Estimates for ideal, clean interfaces

According to surrogate r²SCAN+rVV10, Pd3S (001) [Cmcm]/YCu5 (0001) [P6/mmm] has a work of separation of 3.24 J/m².